Machine-learning estimates, not calculations

## β-Ga2O3, nearest-neighbour pair of Ti substituting for Ga and the Nb-on-Ga substitution
ML-HSE06 results
energy gain upon Nb_Ga(+1) + Ti_Ga(0) → Nb_Ga–Ti_Ga(+1): 0.15 eV

## alpha-quartz SiO2, nearest-neighbor pair of an O interstitial and an extra, interstitial Cr atom
estimated HSE06 results
pair binding energy for a Fermi level at mid-gap: 3.25 eV

## Cu2O (Pn-3m), migration of interstitial In, cuprite, charge +3
ML-predicted HSE06 results
migration enthalpy: 0.58 eV

## 3C-SiC, Bi on Si's site next to a vacancy of C
ML-estimated HSE06 results
remark: shallow levels aren't counted
ε(+1/0) referenced to the valence band edge: 1.85 eV

## monoclinic HfO2 (P21/c), Ag substituting for Hf with Nb on the Hf sublattice as its nearest neighbour
ML-predicted HSE06 results
remark: shallow levels aren't counted
-1/-2 thermodynamic level below the CBM: 3.91 eV

## monoclinic ZrO2, Nb_Zr-Ti_Zr complex
ML-HSE06 results
binding energy of the complex formed via Nb_Zr(+1) + Ti_Zr(0) → Nb_Zr–Ti_Zr(+1): 0.09 eV

## α-SnO (P4/nmm), Ge substituting for Sn as a nearest neighbour of an extra Cl atom between lattice sites
estimated HSE06 results
binding energy of the complex formed via Ge_Sn(0) + Cl_i(-1) → Ge_Sn–Cl_i(-1): 0.15 eV

## Si, 0 state of Sb_Si bound to a nearest-neighbour Si vacancy, diamond-cubic
ML-HSE06 results
long-range migration barrier: 1.32 eV

## wurtzite GaN, C_N-Na_i complex
surrogate HSE06 results
neutral binding energy: 3.06 eV

## corundum (Al2O3), Sn on Al's site next to interstitial N
ML-estimated HSE06 results
remark: shallow levels aren't counted
position of the +3/+2 level above the VBM: 0.99 eV

## zinc-blende SiGe, Cr atom at an interstitial site beside Sn on the Ge site, an ordered alloy
ML-HSE06 results
binding energy (positive if they attract) (Sn_Ge(0) + Cr_i(+1) → Sn_Ge–Cr_i(+1)): 0.12 eV

## AlN (P63mc), migration of interstitial ruthenium, wurtzite, charge 0
estimated r2SCAN results
rate-limiting migration barrier: 1.44 eV